Estimates for ideal, clean interfaces

| Crystal | Functional | Remark | W_sep [J/m²] |
|---|---|---|---|
| SrNbO3 (100) [Pnma]/MgPd (110) [Pm-3m] | ML-estimated r²SCAN+rVV10 | - | 1.84 |
| Ta2C (10-10) [P-3m1]/Xe (100) [Fm-3m] | ML-estimated r²SCAN+rVV10 | this method failed a lab check: work of separation | 0.28 |
| Pm-3m TbHg(110) on C2/m In2Si2O7(110) | ML-estimated r²SCAN+rVV10 | this method failed a lab check: work of separation | 2.64 |
| V3Sn (110) [Pm-3n]/Cu3Al (100) [Pmmn] | ML-estimated r²SCAN+rVV10 | - | 3.97 |
| ZrGe2 (010) [Cmcm]/SiS2 (010) [Ibam] | ML-estimated r²SCAN+rVV10 | this method failed a lab check: work of separation | 0.97 |
| MoB (001) [I41/amd]/NdS2 (100) [P21/c] | ML-estimated r²SCAN+rVV10 | this method failed a lab check: work of separation | 1.46 |
| ZrTe3 (001) [P21/m]/V3B2 (201) [P4/mbm] | ML-estimated r²SCAN+rVV10 | - | 1.97 |
| NaI (100) [Fm-3m]/LiC (011) [Immm] | ML-estimated r²SCAN+rVV10 | - | 0.27 |
| Hf (0001)–BaF2 (111) interface | ML-estimated r²SCAN+rVV10 | this method failed a lab check: a work of adhesion's change between two substrates | 0.84 |
| Sm2O2Se (01-11) [P-3m1]/ZnSe (110) [F-43m] | ML-estimated r²SCAN+rVV10 | - | 0.49 |
| PtCoO2 (01-12) [R-3m]/Pt (111) [Fm-3m] | ML-estimated r²SCAN+rVV10 | - | 2.51 |
| YbIn (110) [Pm-3m]/AuSn (0001) [P63/mmc] | ML-estimated r²SCAN+rVV10 | - | 2.43 |
| R-3m RbSmO2(10-14) on Cmcm DyCl3(010) | ML-estimated r²SCAN+rVV10 | - | 0.84 |
| Mg(0001) on ZnF2(100) (rutile structure) | ML-estimated r²SCAN+rVV10 | this method has passed no lab check, and failed one on pairs that react | 1.3 |
| P213 PtAl(111) on P-3m1 MgAl2C2(0001) | ML-estimated r²SCAN+rVV10 | this method failed a lab check: work of separation | 2.44 |
| Fd-3m NdPt2(111) on I4/mcm Mo5Ge3(101) | ML-estimated r²SCAN+rVV10 | - | 3.54 |
| LuIr2 (100) [Fd-3m]/Si3Ge (110) [P-4m2] [diamond structure (100)] | ML-estimated r²SCAN+rVV10 | this method failed a lab check: work of separation | 4.72 |
| Ga (001) [Cmce]/ThO2 (110) [Fm-3m] | ML-estimated r²SCAN+rVV10 | this method failed a lab check: work of separation | 0.88 |
| Ni3Sn4 (001) [C2/m]/GaSe (0001) [P63/mmc] | ML-estimated r²SCAN+rVV10 | this method failed a lab check: work of separation | 0.39 |
| InTe (111) [Fm-3m]/Bi2O2Te (103) [I4/mmm] | ML-estimated r²SCAN+rVV10 | this method failed a lab check: work of separation | 0.63 |
| Mo3Te4 (01-12) [R-3]/Th2N2Te (101) [I4/mmm] | ML-estimated r²SCAN+rVV10 | this method failed a lab check: work of separation | 0.61 |
| TiGa3 (101) [I4/mmm]/Ru (10-10) [P63/mmc] | ML-estimated r²SCAN+rVV10 | - | 4.39 |
| I4/mmm In(101) on R-3m Sb2Te3(0001) | ML-estimated r²SCAN+rVV10 | this method failed a lab check: work of separation | 0.46 |
| SrRuO3 (010) [Pnma]/LaSF (101) [P4/nmm] | ML-estimated r²SCAN+rVV10 | this method failed a lab check: work of separation | 1.55 |
| SrZn2As2 (0001) [P-3m1]/HfS2 (0001) [P-3m1] | ML-estimated r²SCAN+rVV10 | - | 0.35 |
| I4/mmm Bi2O2Se(103) on Ia-3 Mg3P2(110) | ML-estimated r²SCAN+rVV10 | - | 1.33 |
| Pt (001)–TaSi2 (0001) interface | ML-estimated r²SCAN+rVV10 | this method has passed no lab check, and failed one on pairs that react | 5.2 |
| Nb (100) [Im-3m]/NbTe4 (100) [P4/mcc] | ML-estimated r²SCAN+rVV10 | - | 2.77 |
| ScAl3 (100) [Pm-3m]/PdS2 (001) [Pbca] | ML-estimated r²SCAN+rVV10 | this method failed a lab check: work of separation | 1.36 |
| P-62m Pd2Si(11-21) on Cmcm CaAg(111) | ML-estimated r²SCAN+rVV10 | - | 2.23 |
| Ir4Si5 (001) [P21/m]/AgI (111)B [F-43m] | ML-estimated r²SCAN+rVV10 | this method failed a lab check: work of separation | 1.08 |
| RuAs2 (010) [Pnnm]/LiO (0001) [P63/mmc] | ML-estimated r²SCAN+rVV10 | - | 2.2 |